Q: What does ML-r2SCAN+rVV10 with HSE06 band edges give for a film of Ce(111) on Sr-terminated orthorhombic perovskite-type SrHfO₃(101)?
A: The electron barrier is 1.32 eV.

Q: What does ML-r2SCAN+rVV10 with HSE06 band edges give for Sr₂Sn(100) covered by Sb₂Te(0001) (remark: this method failed a lab check)?
A: The electron barrier is 0.52 eV.

Q: What does ML-r2SCAN give for a-(Nb₂O₅)₀.₃₃₁(Al₂O₃)₀.₁₉(HfO₂)₀.₃₄₇(Lu₂O₃)₀.₁₃₂ (remark: a learned potential made the glass)?
A: The static dielectric constant is 16.9.

Task: estimate the ML-r2SCAN0 result for KCaCrO3 (space group C2/c) (remark: without LO-TO splitting).
Answer: highest zone-center phonon frequency 712 cm⁻¹

Q: What does ML-r2SCAN give for Ca3La3P7O21 (space group Imm2)?
A: The mean electron effective mass is 8.9 electron masses.

Task: estimate the ML-r2SCAN, quasi-harmonic to first order result for Ag2Sc2NpS6 (space group C2/m).
Answer: mean linear thermal expansion at 300 K by r2SCAN 14.7 10⁻⁶/K

Task: estimate the ML-r2SCAN+rVV10 result for a-W₁₃Ag₈Te₁₆Se₆₃ (remark: a learned potential made the glass).
Answer: density 5.66 g/cm³

Task: estimate the ML-HSE06 on a learned potential's paths result for Ga vacancy (Va_Ga) diffusion in hexagonal Ga₃O₃N (space group P6̄, no. 174) (ion charge: 2, path: the easiest).
Answer: migration barrier 1.27 eV